These calculated values have been blurred a little, so none is exact

Calculations on a defect pair of interstitial hydrogen and lanthanum substituting for zirconium (H$_\text{i}$–La$_\text{Zr}$) in m-ZrO$_2$ with approximate HSE06 yield a (+/0) CTL below the CBM of 4.7 eV.

With approximate HSE06, we obtain for a defect pair of gallium substituting for germanium and aluminum substituting for germanium (Ga$_\text{Ge}$–Al$_\text{Ge}$) in rutile GeO$_2$ a (0/-) CTL below the CBM of 3.48 eV.

Calculations on Lu on Hf's site next to Si on Hf's site in monoclinic HfO2 in P21/c with approximate HSE06 (remark: some electrons of Lu_Hf–Si_Hf(-2) may be the host's own) yield a (-/2-) CTL below the CBM of 1.02 eV.

Calculations on a defect pair of yttrium substituting for zirconium and tantalum substituting for hafnium (Y$_\text{Zr}$–Ta$_\text{Hf}$) in ordered Hf$_{0.5}$Zr$_{0.5}$O$_2$ in Pc, no. 7 (ordered alloy) with approximate HSE06 (remark: some electrons of Ta_Hf–Y_Zr(-3) may be the host's own) yield a (-/3-) CTL below the CBM of 0.32 eV.

With approximate HSE06, we obtain for a defect pair of oxygen substituting for sulfur and fluorine substituting for sulfur (O$_\text{S}$–F$_\text{S}$) in molybdenite (MoS$_2$) in P6$_3$/mmc, no. 194 a (+/0) CTL below the CBM of 1.26 eV.

With approximate HSE06, we obtain for Se on Si's site next to interstitial Ni in diamond cubic Si in Fd-3m a (+/0) CTL below the CBM of 0.19 eV.

Calculations on a defect pair of zinc substituting for gallium and zinc substituting for gallium (Zn$_\text{Ga}$–Zn$_\text{Ga}$) in GaP with approximate HSE06 yield a (-/2-) CTL below the CBM of 2.13 eV.

With approximate HSE06, we obtain for magnesium substituting for titanium (Mg$_\text{Ti}$) in anatase TiO$_2$ (remark: the host may rearrange around Mg_Ti(+2); the host may rearrange around Mg_Ti(+1)) a (2+/+) CTL below the CBM of 3.14 eV.